Estimates for ideal, clean interfaces

Formula & Functional & Remark & Work of separation (WoS) [J m⁻²] \\
\hline
Zr$_9$S$_2$(001) [I4$_1$/amd] with a rhodium(111) [Fm-3m] overlayer & ML-estimated r2SCAN+rVV10 & - & 5.2 \\
gadolinium aluminate (110) [Pnma] with a chromium tetraboride (001) [Pnnm] overlayer & ML-estimated r2SCAN+rVV10 & this method failed a lab check: work of separation & 2.1 \\